Estimates, from a fitted model

# ML-estimated Debye θ [K]; ML-estimated formation energy [eV atom⁻¹]; ML-estimated indentation hardness [GPa]; ML-estimated thermal conductivity [W/(m K)]
Pr5Fe2 159 -0.03 1.6 1.21
DyBSi 500 -0.74 10 24.6
LaSiAu 260 -0.86 3.9 5.9
Sr2BaBi2 160 -1.05 1.2 1.46
Na3CaMn2Cd12P11 247 -0.40 2.7 1.63
CeCo3Ir2 276 -0.30 5.7 15.8
Cr2Ir0.93Pt0.07 (P-3m1) 428 -0.11 7.8 10.3
YAlHf2 255 -0.31 4.6 13.2
NbCuTe2 193 -0.43 2.5 2.15
MnAuCu4 275 -0.08 3.6 53
Fe3.3Ge0.2Si0.8 457 -0.19 5.8 15.7
hexagonal S5Si3 (P6_3/mcm, hexagonal) 255 -0.77 2.2 6.2
cubic Cr2Cd3Si3O12 (Ia-3d, cubic) 533 -2.46 11 3.37
Si3Au5 203 -0.04 3.6 30.3
Li0.88Ta3Te0.42N3.58 370 -1.20 16 11.1
Al2Co3SiGe 523 -0.45 11 41.7